{"compound": "TiW3O8", "space_group": "P63mc", "method": "ML-DFT-HSE06", "estimated band gap [eV]": 1.66}
{"compound": "NiAu2ZrO4", "space_group": "P-1", "system": "temperature: 300", "method": "ML-DFT-r2SCAN", "mean lattice thermal conductivity with one isotope of each element at 300 K by the Boltzmann equation in r2SCAN [W/(m K)]": 7.5}